* orthorhombic Ba₅OS₄ (Immm): ML-r2SCAN+rVV10 shifted to the HSE06 gap direct-transition absorption onset at α = 10 × 10⁴ cm⁻¹ 3.81 eV
* tetragonal YZnAl₆ (P4/mmm): ML-r²SCAN small-sphere absorption in water over the 700–1350 nm range 2.67 μm²/μm³